Datasheet — Ba5Be2Ge4N10
ML-estimated volume per atom ........ 15.02 Å³

Cs3Mg2Ge2AsP4 is associated with an ML-estimated band gap of 2.01 electron volts.

It is well established that the ML-estimated fundamental gap of Li0.9Ag0.1InTe2 is 1.64 electron-volts.

Take the ML-estimated ΔH_f of Rb2NaLuCl6 to be -2.38 eV/atom.

Key facts about KScSe0.1S1.9
• ML-estimated band gap: 2.9 eV

Hi all, just a reminder that the ML-estimated band gap of CuSb0.96Bi0.04SI2 [#63] is 1.31 eV.

The ML-estimated band gap of Cd3N2 is roughly 0.44 eV.

Slide 4: Sr2YSbO6 at a glance
ML-estimated fundamental gap: 3.81 eV

Bear in mind that Tl4PbBr6 has an ML-estimated band gap energy of 3.03 electronvolts.

The standard ML-estimated highest phonon frequency of Fe3Sb is 260 cm⁻¹.

The room-temperature ML-estimated band gap E_g of Tl2Sn2Hg3Se8 is 1.4 eV.

The ML-estimated average atomic volume of Eu2In5As5 is usually quoted as 27 Å³.